## PdBi<sub>2</sub>/ZrS<sub>2</sub> monolayer
ML-r²SCAN+rVV10 results
W<sub>ad</sub> (unrelaxed): 0.47 J/m^2

## Ag(111)/ZrNCl monolayer
ML-r²SCAN+rVV10 results
W<sub>ad</sub> (unrelaxed): 0.42 J/m^2

## Cr(110)/PdS<sub>2</sub> monolayer
ML-r²SCAN+rVV10 results
W<sub>ad</sub> (unrelaxed): 5.09 J/m^2

## monolayer PbI2 on RhTe2
ML-r²SCAN+rVV10 results
W<sub>ad</sub> (unrelaxed): 0.21 J/m^2

## Re(10-10)/GeSe monolayer
ML-r²SCAN+rVV10 results
W<sub>ad</sub> (unrelaxed): 3.87 J/m^2

## Sn(100)/BiOI monolayer
ML-r²SCAN+rVV10 results
W<sub>ad</sub> (unrelaxed): 0.30 J/m^2

## monolayer MoSe2 on TiTe2
ML-r²SCAN+rVV10 results
W<sub>ad</sub> (unrelaxed): 0.28 J/m^2

## Mo(111)/MoSSe monolayer (Se side down)
ML-r²SCAN+rVV10 results
W<sub>ad</sub> (unrelaxed): 1.58 J/m^2

## Ta(110)/GeS monolayer
ML-r²SCAN+rVV10 results
W<sub>ad</sub> (unrelaxed): 5.05 J/m^2

## In(101)/BiOCl monolayer
ML-r²SCAN+rVV10 results
W<sub>ad</sub> (unrelaxed): 0.29 J/m^2

## Al(111)/BiOCl monolayer
ML-r²SCAN+rVV10 results
W<sub>ad</sub> (unrelaxed): 0.26 J/m^2

## In(001)/MoTe<sub>2</sub> monolayer
ML-r²SCAN+rVV10 results
W<sub>ad</sub> (unrelaxed): 0.41 J/m^2

## As(01-12)/SnO monolayer
ML-r²SCAN+rVV10 results
W<sub>ad</sub> (unrelaxed): 0.28 J/m^2

## monolayer MoS2 on Zr(10-10)
ML-r²SCAN+rVV10 results
W<sub>ad</sub> (unrelaxed): 3.11 J/m^2

## monolayer MoSi2N4 on RuO2(110)
ML-r²SCAN+rVV10 results
W<sub>ad</sub> (unrelaxed): 0.39 J/m^2

## monolayer Bi2Te3 on Sn(101)
ML-r²SCAN+rVV10 results
W<sub>ad</sub> (unrelaxed): 0.41 J/m^2

## monolayer ZrS3 on Ni(110)
ML-r²SCAN+rVV10 results
W<sub>ad</sub> (unrelaxed): 3.54 J/m^2

## monolayer WSi2N4 on RuO2(110)
ML-r²SCAN+rVV10 results
W<sub>ad</sub> (unrelaxed): 0.41 J/m^2

## monolayer PtSe2 on TiN(100)
ML-r²SCAN+rVV10 results
W<sub>ad</sub> (unrelaxed): 1.02 J/m^2

## monolayer MoSe2 on Tl(0001)
ML-r²SCAN+rVV10 results
W<sub>ad</sub> (unrelaxed): 0.48 J/m^2

## ZrSiS/arsenene monolayer
ML-r²SCAN+rVV10 results
W<sub>ad</sub> (unrelaxed): 0.27 J/m^2

## Cr(110)/GeS monolayer
ML-r²SCAN+rVV10 results
W<sub>ad</sub> (unrelaxed): 4.61 J/m^2

## RuAl(110)/WS<sub>2</sub> monolayer
ML-r²SCAN+rVV10 results
W<sub>ad</sub> (unrelaxed): 1.36 J/m^2

## Tl(0001)/GaS monolayer
ML-r²SCAN+rVV10 results
W<sub>ad</sub> (unrelaxed): 0.32 J/m^2